Properties predicted by machine learning for known or invented materials:

ML-r2SCAN+rVV10 gives amorphous Hf68Ba24P8 oxide (remark: a learned potential made the glass) an E-modulus of 90 GPa.
ML-r2SCAN+rVV10 predicts that Ac3Si2SnC3 [Pnnn] has a formation energy per atom of -0.45 eV/atom.